Machine-learning estimates, not calculations

## HfO2 [P21/c], P migration by the vacancy mechanism, monoclinic, on O's site, paired with a vacancy of O, charge -1
ML-predicted r2SCAN results
migration barrier: 3.1 eV

## theta-Al2O3 [C2/m], C on O's site next to interstitial Cr
ML-estimated HSE06 results
E_b for neutral pair from neutral constituents (energy released on pairing): 3.42 eV

## beta-N4Si3, substitutional tin impurity at the silicon site neighboring a vacant nitrogen site
ML-predicted HSE06 results
remark: shallow levels aren't counted
(3−/1−) thermodynamic transition level above the valence band edge: 4.58 eV

## GaN, substitutional calcium impurity at the gallium site neighboring a substitutional potassium impurity at the gallium site
ML-HSE06 results
E_b for Ca_Ga^{1-} + K_Ga^{0} -> (Ca_Ga-K_Ga)^{1-} (energy released on pairing): 0.46 eV